Surrogate-model predictions

the rhodium(001)/Re-terminated rhenium diboride (0001) interface was studied in ML-estimated r2SCAN+rVV10 (remark: this method has passed no lab check, and failed one on pairs that react), where its interfacial cleavage energy equals 6 J m⁻². the triiron aluminide (100) (Fm3̄m)/PtGeSe(010) (Pca2₁) interface was studied in ML-estimated r2SCAN+rVV10 (remark: this method failed a lab check: work of separation), where its work of separation (WoS) equals 2.4 J m⁻². the ScPd₃(110) (Pm3̄m)/Nb₃S₄(101̄0) (P6₃/m) interface was studied in ML-estimated r2SCAN+rVV10, where its work of separation (WoS) equals 2 J m⁻². Within ML-estimated r2SCAN+rVV10, the zinc gallium selenide (001) (I4̄)/yttrium nitride (100) (Fm3̄m) interface is found to have a work of separation (WoS) of 1.4 J m⁻². Cmcm CaTi2O4(001) on Pnma Ir2Si(001) was studied in ML-estimated r2SCAN+rVV10, where its work of separation (WoS) equals 2.1 J m⁻². Within ML-estimated r2SCAN+rVV10, the YCuO₂(112̄2) (P6₃/mmc)/aluminum antimonide (100) (F4̄3m) interface is found to have a work of separation (WoS) of 1.6 J m⁻². Within ML-estimated r2SCAN+rVV10, the tetrairon nitride (110) (Pm3̄m)/lanthanum ferrite (100) (Pnma) interface (remark: this method failed a lab check: work of separation) is found to have a work of separation (WoS) of 2.2 J m⁻². the CuZn(110)/yttrium fluoride (010) interface was studied in ML-estimated r2SCAN+rVV10 (remark: this method failed a lab check: a work of adhesion's change between two substrates), where its interfacial cleavage energy equals 0.3 J m⁻².